Surrogate-model predictions

With ML-r²SCAN+rVV10, we obtain for the cubic La(100)/β-Mo2N(101) interface an interfacial work of separation of 3.4 J m⁻².
With ML-r²SCAN+rVV10, we obtain for ScB2(10−11) (aluminium diboride type) covered by Sr(111) (remark: this method has passed no lab check, and failed one on pairs that react) an interfacial work of separation of 1.6 J m⁻².
Calculations on P4/mmm NbIr(100) on F-43m InSb(110) with ML-r²SCAN+rVV10 (remark: this method failed a lab check: work of separation) yield an interfacial work of separation of 2.5 J m⁻².
Calculations on the hexagonal Mg(10-10)/orthorhombic Ru2Si(100) interface with ML-r²SCAN+rVV10 yield an interfacial work of separation of 3.4 J m⁻².
With ML-r²SCAN+rVV10, we obtain for Pm-3m PdCu3(111) on Pmmn RuB2(100) an interfacial work of separation of 3.6 J m⁻².
Calculations on Pnma BaH2(100) on P-3m1 CaZn2As2(10-11) with ML-r²SCAN+rVV10 yield an interfacial work of separation of 1 J m⁻².
With ML-r²SCAN+rVV10, we obtain for Fm-3m Au(111) on Fd-3m YIr2(111) an interfacial work of separation of 3.3 J m⁻².
With ML-r²SCAN+rVV10, we obtain for the rock-salt NaH(100)/cubic FeSi(110) interface an interfacial work of separation of 0.6 J m⁻².